compound & space group & functional & position of the reflectivity dip [nm] \\
\hline
Sr2NbGaO & P3m1 & ML-r²SCAN+rVV10 & 506 \\